Properties predicted by machine learning for materials that may not exist

With ML-r²SCAN, we obtain for PrRu4Sb12 (Im-3) a total density of states (TDOS) at E$_F$ of 0.462 per eV per atom.
Calculations on tetragonal Rh$_4$Pd$_3$Sb$_8$ (#115) with ML-r2SCAN+rVV10 yield an ε″ (interband, 1 eV) of 32.3.
Calculations on the Hg$_{0.5}$Zn$_{0.5}$S–ZnSe heterointerface on a (001) Si$_{0.875}$Sn$_{0.125}$ substrate with ML-HSE06 with spin–orbit coupling yield a predicted energy gap of Hg$_{0.5}$Zn$_{0.5}$S of 1.54 eV.
Calculations on trigonal NiPt$_3$Al$_6$ (#156) with ML-r²SCAN yield a minimum unscreened plasma energy over polarizations of 4.16 eV.
With ML-r²SCAN, we obtain for trigonal Zr$_9$Cr$_9$GaSi$_6$Ge$_6$ (#156) an ε′(633 nm) of 7.9.
Calculations on cubic CuIn$_8$O$_8$ (#225) with ML-r²SCAN yield a vibrational contribution to the free energy at 298 K of 5 meV atom⁻¹.
Calculations on tetragonal Zr$_3$ZnCuPt (#123) with ML-r²SCAN yield a smallest principal plasma frequency of 3.10 eV.
With ML-r²SCAN, we obtain for tetragonal AuPtHf$_2$ (#139) a bulk modulus −V(∂P/∂V) of 176 GPa.
With ML-r2SCAN+rVV10 shifted to the HSE06 gap, we obtain for monoclinic Cs$_2$RbTlI$_4$ (#10) a birefringence Δn at long wavelengths of 0.0102.
Calculations on Hf7Al6Ge6H8 (I4/mmm) with ML-r²SCAN yield an E-modulus of 159 GPa.
Calculations on In0.75Al0.25As/Al0.5Ga0.5Sb on GaSb(001) with ML-HSE06 with spin–orbit coupling yield a predicted energy gap of In$_{0.75}$Al$_{0.25}$As of 0.61 eV.
Calculations on orthorhombic NdYbSe$_3$ (#63) with ML-r²SCAN yield a density of states at the Fermi energy of 0.269 per eV per atom.